Estimated by a model fitted to DFT

surrogate r²SCAN+rVV10 gives a TaSi2(10-11) [P6_422]/ScPt(110) [Pm-3m] junction a work of separation of 3.15 J/m².
surrogate r²SCAN+rVV10 gives a PaAs(100) [Fm-3m]/CuGaSe2(110) [I-42d] junction (remark: this method failed a lab check: work of separation) a work of separation of 1.26 J/m².